# Neural-network predictions

amorphous Mg52Si40Ti8 oxide | ML-r²SCAN (remark: a learned potential made the glass) | ΔE_form -2.95 eV atom⁻¹
amorphous Ge11Sb8As15S66 | ML-r2SCAN+D3 (remark: a learned potential made the glass) | ΔE_form -0.16 eV atom⁻¹
a-Ge32S49Te19 | ML-r2SCAN+D3 (remark: a learned potential made the glass) | ΔE_form -0.18 eV atom⁻¹
a-Si22As10S68 | ML-r2SCAN+D3 (remark: a learned potential made the glass) | ΔE_form -0.44 eV atom⁻¹
a-Y0.52Si0.28Ta0.2O1.577N0.175 | ML-r²SCAN (remark: a learned potential made the glass) | ΔE_form -3.19 eV atom⁻¹
amorphous 81.6SiO2–16.3MgO–2Y2O3 (mol%) | ML-r²SCAN (remark: a learned potential made the glass) | ΔE_form -2.94 eV atom⁻¹
amorphous Si18As38S44 | ML-r2SCAN+D3 (remark: a learned potential made the glass) | ΔE_form -0.28 eV atom⁻¹
amorphous Si96Mg4 oxynitride with 24% N | ML-r²SCAN (remark: a learned potential made the glass) | ΔE_form -2.37 eV atom⁻¹
amorphous As25Ge27Sb9S28Se11 | ML-r2SCAN+D3 (remark: a learned potential made the glass) | ΔE_form -0.07 eV atom⁻¹
a-Si22Bi2Te76 | ML-r2SCAN+D3 (remark: a learned potential made the glass) | ΔE_form 0.04 eV atom⁻¹
a-As38S48Si14 | ML-r2SCAN+D3 (remark: a learned potential made the glass) | ΔE_form -0.24 eV atom⁻¹
a-Sb8Ge3Se40Te49 | ML-r2SCAN+D3 (remark: a learned potential made the glass) | ΔE_form 0.04 eV atom⁻¹